Predictions of a model fitted to DFT for possibly hypothetical materials.

When Al on Si's site in SiO2 [P3221] is calculated with an ML model of the study of a defect (r2SCAN, against HSE06's band edges, with one trapped carrier's self-interaction removed) (remark: further charges may be stable), the defect formation energy at mid-gap under the most favorable growth conditions is 0.35 eV.

When the Se interstitial in Be31ZnC16 [I-43m] is calculated with an ML model of the study of a defect (r2SCAN, against HSE06's band edges) (remark: further charges may be stable), the defect formation energy at mid-gap under the most favorable growth conditions is 8.34 eV.

When the H interstitial in ordered Mg0.75Hg0.25S [P-43m] is calculated with an ML model of the study of a defect (r2SCAN, against HSE06's band edges) (remark: further charges may be stable), the defect formation energy at mid-gap under the most favorable growth conditions is 1.06 eV.

When P vacancy in KGe3AsP2 [Pmc21] (in the growth that favours it most) is calculated with ML-r2SCAN with HSE06 band edges (remark: further charges may be stable), the formation energy ΔE_f with the Fermi level at the center of the bandgap is 1.77 eV.

When interstitial O in YNbO4 [Cc] (in the growth that favours it most) is calculated with ML-r2SCAN with HSE06 band edges (remark: further charges may be stable), the formation energy ΔE_f with the Fermi level at the center of the bandgap is 2.25 eV.

When the H interstitial in BaF2 [Fm-3m] (in the growth that favours it most) is calculated with ML-r2SCAN with HSE06 band edges (remark: further charges may be stable), the formation energy ΔE_f with the Fermi level at the center of the bandgap is 1.40 eV.

When As vacancy in Ga2SbAs [I-42d] (in the growth that favours it most) is calculated with ML-r2SCAN+rVV10 with HSE06 band edges (remark: further charges may be stable), the formation energy ΔE_f with the Fermi level at the center of the bandgap is 2.37 eV.

When the H interstitial in AgBi4F13 [I-4] (in the growth that favours it most) is calculated with ML-r2SCAN with HSE06 band edges (remark: further charges may be stable), the formation energy ΔE_f with the Fermi level at the center of the bandgap is 1.25 eV.

When Ta on the S site in Ba4Ta2SO12 [R3m] (in the growth that favours it most) is calculated with ML-r2SCAN with HSE06 band edges (remark: further charges may be stable), the formation energy ΔE_f with the Fermi level at the center of the bandgap is 0.30 eV.

We ran ML-r2SCAN with HSE06 band edges on Al at the Ga position in GaN [P63mc] (in the growth that favours it most) (remark: further charges may be stable) and found that its formation energy ΔE_f with the Fermi level at the center of the bandgap is -0.02 eV.

When P at the Se position in La2MgO2Se2 [P-4m2] is calculated with an ML model of the study of a defect (r2SCAN, against HSE06's band edges) (remark: further charges may be stable), the defect formation energy at mid-gap under the most favorable growth conditions is 0.78 eV.

When S on Cl's site in Si2AsPCl2 [P3] is calculated with an ML model of the study of a defect (r2SCAN+rVV10, against HSE06's band edges, with one trapped carrier's self-interaction removed) (remark: further charges may be stable), the defect formation energy at mid-gap under the most favorable growth conditions is 1.08 eV.

We ran ML-r2SCAN with HSE06 band edges on F vacancy in ZnInF5 [C2/c] (in the growth that favours it most) (remark: further charges may be stable) and found that its formation energy ΔE_f with the Fermi level at the center of the bandgap is -0.54 eV.

When a vacant Ag site in Ag2HgGeS4 [I-42m] (in the growth that favours it most) is calculated with ML-r2SCAN with HSE06 band edges (remark: further charges may be stable), the formation energy ΔE_f with the Fermi level at the center of the bandgap is 0.36 eV.

When Li on Al's site in Na3AlTe3 [P21/c] (in the growth that favours it most) is calculated with ML-r2SCAN+rVV10 with HSE06 band edges (remark: further charges may be stable), the formation energy ΔE_f with the Fermi level at the center of the bandgap is 0.42 eV.

When F at the O position in ABW-type RbAlSiO4 (in the growth that favours it most) is calculated with ML-r2SCAN with HSE06 band edges (remark: further charges may be stable), the formation energy ΔE_f with the Fermi level at the center of the bandgap is 0.35 eV.

We ran an ML model of the study of a defect (r2SCAN, against HSE06's band edges) on Mg at the Al position in YAlS3 [Pnma] (remark: further charges may be stable) and found that its defect formation energy at mid-gap under the most favorable growth conditions is 0.00 eV.

We ran ML-r2SCAN with HSE06 band edges on F on P's site in In2AsP [R3m] (in the growth that favours it most) (remark: further charges may be stable) and found that its formation energy ΔE_f with the Fermi level at the center of the bandgap is 1.32 eV.

When N at the O position in LuBi3O6 [R-3] (in the growth that favours it most) is calculated with ML-r2SCAN with HSE06 band edges (remark: further charges may be stable), the formation energy ΔE_f with the Fermi level at the center of the bandgap is 2.60 eV.

We ran ML-r2SCAN with HSE06 band edges on the F self-interstitial in trigonal K2GeF6 (in the growth that favours it most) (remark: further charges may be stable) and found that its formation energy ΔE_f with the Fermi level at the center of the bandgap is 1.78 eV.

We ran ML-r2SCAN with HSE06 band edges on Li at the Zn position in Ca3Cu2Zn2As4 [P-3m1] (in the growth that favours it most) (remark: further charges may be stable) and found that its formation energy ΔE_f with the Fermi level at the center of the bandgap is -0.82 eV.

When a vacant Hf site in HfTa8Pt8AuAl9 [P31m] (in the growth that favours it most) is calculated with ML-r2SCAN with HSE06 band edges (remark: further charges may be stable), the formation energy ΔE_f with the Fermi level at the center of the bandgap is 3.11 eV.

When Mg on Li's site in Li2CN2 [I4/mmm] (in the growth that favours it most) is calculated with ML-r2SCAN with HSE06 band edges (remark: further charges may be stable), the formation energy ΔE_f with the Fermi level at the center of the bandgap is 0.68 eV.

When Cl at the S position in TlAlGeS3 [P21/m] (in the growth that favours it most) is calculated with ML-r2SCAN with HSE06 band edges (remark: further charges may be stable), the formation energy ΔE_f with the Fermi level at the center of the bandgap is 0.91 eV.